Machine-learning estimates, not calculations

Task: estimate the ML-estimated r2SCAN+rVV10 result for NdOBr(001)/SrTiN2(001).
Answer: interface separation energy 0.42 J/m^2

Q: What does ML-estimated r2SCAN+rVV10 give for Co2FeAl(100)/Ag(100)?
A: The interface separation energy is 3.39 J/m^2.

Q: What does ML-estimated r2SCAN+rVV10 give for HoMg(100)/NbAs2(20-1)?
A: The interface separation energy is 3.1 J/m^2.

Q: What does ML-estimated r2SCAN+rVV10 give for NdS(100)/Sr2Nb5O9(001)?
A: The interface separation energy is 2 J/m^2.

Task: estimate the ML-estimated r2SCAN+rVV10 result for Li3P(0001)/CaCrO4(100).
Answer: interface separation energy 0.76 J/m^2

Task: estimate the ML-estimated r2SCAN+rVV10 result for P-421m BaS3(100) on C2/m As2Te3(100).
Answer: interface separation energy 0.27 J/m^2

Task: estimate the ML-estimated r2SCAN+rVV10 result for HfW2(111)/MgAg(110).
Answer: interface separation energy 3.37 J/m^2

Task: estimate the ML-estimated r2SCAN+rVV10 result for HfB2(0001)/Ag2SO4(011) (remark: this method failed a lab check: work of separation).
Answer: interface separation energy 2.82 J/m^2

Q: What does ML-estimated r2SCAN+rVV10 give for Al3Sc(111) deposited on Ta-terminated tungsten carbide-structured TaN(0001) (remark: this method has passed no lab check, and failed one on pairs that react)?
A: The work of interfacial separation per unit area is 4.26 J/m^2.

Task: estimate the ML-estimated r2SCAN+rVV10 result for Nb3B2(110)/CaBr2(010) (remark: this method failed a lab check: work of separation).
Answer: interface separation energy 0.98 J/m^2

Q: What does ML-estimated r2SCAN+rVV10 give for TiSi2(021) [Cmcm]/Hf5Si3(10-10)?
A: The interface separation energy is 3.64 J/m^2.

Q: What does ML-estimated r2SCAN+rVV10 give for YGa2(10-11)/Pd7Se2(10-1)?
A: The interface separation energy is 2.98 J/m^2.

Q: What does ML-estimated r2SCAN+rVV10 give for Dy(10-10)/SrZnO2(001) (remark: this method failed a lab check: work of separation)?
A: The interface separation energy is 2.6 J/m^2.

Q: What does ML-estimated r2SCAN+rVV10 give for SrZn2P2(0001)/MnPS3(001)?
A: The interface separation energy is 0.34 J/m^2.

Task: estimate the ML-estimated r2SCAN+rVV10 result for Ni3Ge(111)/LaB6(111).
Answer: interface separation energy 2.48 J/m^2

Task: estimate the ML-estimated r2SCAN+rVV10 result for PdHg(110)/ScVO4(100) (remark: this method failed a lab check: work of separation).
Answer: interface separation energy 0.53 J/m^2

Task: estimate the ML-estimated r2SCAN+rVV10 result for Gd2BiO2(001)/Mo3Ga(110).
Answer: interface separation energy 3.4 J/m^2

Task: estimate the ML-estimated r2SCAN+rVV10 result for RbTbS2(10-14)/ferroelectric orthorhombic HfO2(110).
Answer: interface separation energy 1.1 J/m^2

Task: estimate the ML-estimated r2SCAN+rVV10 result for MnGa(001)/ZrGeTe4(010) (remark: this method failed a lab check: work of separation).
Answer: interface separation energy 1.47 J/m^2

Q: What does ML-estimated r2SCAN+rVV10 give for Ca(111) deposited on ZnTiO3(10−14) (remark: this method failed a lab check: a work of adhesion's change between two substrates)?
A: The work of interfacial separation per unit area is 1.87 J/m^2.

Task: estimate the ML-estimated r2SCAN+rVV10 result for ScGe2(021)/RuAs2(010) (remark: this method failed a lab check: work of separation).
Answer: interface separation energy 1.76 J/m^2

Q: What does ML-estimated r2SCAN+rVV10 give for TlAsS2(001)/CsCl(110)?
A: The interface separation energy is 0.28 J/m^2.

Q: What does ML-estimated r2SCAN+rVV10 give for ZrTe(10-10)/LaTaO4(001) (remark: this method failed a lab check: work of separation)?
A: The interface separation energy is 0.45 J/m^2.

Task: estimate the ML-estimated r2SCAN+rVV10 result for Fe2B(001)/fcc Co(110).
Answer: interface separation energy 4.76 J/m^2